Approximate values from a learned model.

According to ML-r²SCAN+rVV10, Rh2IBr3F2 (space group Pnc2) has a m*_h,∥c of 4 mₑ.
According to ML-r²SCAN+rVV10, rhombohedral cesium thallium gold arsenide (Cs2TlAu3As2) (space group R-3m) has a m*_h,∥c of 0.6 mₑ.
According to ML-r²SCAN+rVV10, orthorhombic barium vanadium sulfide (space group Pnma) has a m*_h,∥c of 6 mₑ.
According to ML-r²SCAN+rVV10, rhombohedral strontium mercury sulfide (SrHgS2) (space group R-3m) has a m*_h,∥c of 0.8 mₑ.
At the ML-r2SCAN level, rhombohedral SiBPN4 (space group R3) shows a m*_h,∥c of 1.1 mₑ.
According to ML-r²SCAN+U, monoclinic thallium nickel chloride (TlNiCl4) (space group P21/c) has a m*_h,∥c of 4 mₑ.
At the ML-r2SCAN level, orthorhombic BaGeO2 (space group Pbcm) shows a m*_h,∥c of 1.5 mₑ.
According to ML-r²SCAN+rVV10, orthorhombic Rb3AsSe4 (space group Pnma) has a m*_h,∥c of 6 mₑ.
At the ML-r2SCAN level, Sr3ZrSi2O9 (space group P21/c) shows a m*_h,∥c of 6 mₑ.
At the ML-r²SCAN+rVV10 level, trigonal cesium thallium cadmium bromide (CsTlCdBr6) (space group P312) shows a m*_h,∥c of 19 mₑ.
According to ML-r2SCAN, triclinic lead palladium protactinium sulfide (PbPd2Pa2S6) (space group P-1) has a m*_h,∥c of 4 mₑ.
At the ML-r2SCAN level, trigonal cesium francium palladium fluoride (CsFrPdF6) (space group P3m1) shows a m*_h,∥c of 19 mₑ.
According to ML-r2SCAN, trigonal strontium calcium protactinium oxide (Sr3CaPa2O9) (space group P-3m1) has a m*_h,∥c of 2.0 mₑ.
At the ML-r2SCAN level, hexagonal sodium antimonide (space group P6/mmm) shows a m*_h,∥c of 2.8 mₑ.
According to ML-r2SCAN, monoclinic TeSeO (space group P21) has a m*_h,∥c of 1.0 mₑ.
According to ML-r2SCAN, orthorhombic lithium orthothiosilicate (space group Pnma) has a m*_h,∥c of 2.3 mₑ.